Estimates for ideal, clean interfaces

trigonal NiTe2 (0001) grown on cubic Ir (111) by ML-estimated r2SCAN+rVV10 -> work of separation (WoS) 2.2 J m⁻²
chalcopyrite AgGaTe2 (101) grown on tetragonal InGaSb2 (100) [zincblende (110)] by ML-estimated r2SCAN+rVV10 -> work of separation (WoS) 0.5 J m⁻²
cubic LuPd (110) grown on orthorhombic LaRh (010) by ML-estimated r2SCAN+rVV10 -> work of separation (WoS) 1.8 J m⁻²
D022 NbGa3 (112) grown on spinel MgSc2S4 (100) by ML-estimated r2SCAN+rVV10 (remark: this method failed a lab check: work of separation) -> work of separation (WoS) 1.2 J m⁻²
Pm-3m HfRu(100) on R-3 Mo3Te4(10-11) by ML-estimated r2SCAN+rVV10 -> work of separation (WoS) 2.6 J m⁻²
Im-3m Li(110) on Cmcm TiSi2(001) by ML-estimated r2SCAN+rVV10 -> work of separation (WoS) 1.9 J m⁻²
MAX-phase Zr2InN (0001) grown on fluorite-type PtIn2 (111) by ML-estimated r2SCAN+rVV10 -> work of separation (WoS) 2.9 J m⁻²
Pm-3m Cu3Au(111) on P312 SrGeTeO6(0001) by ML-estimated r2SCAN+rVV10 (remark: this method failed a lab check: work of separation) -> work of separation (WoS) 0.5 J m⁻²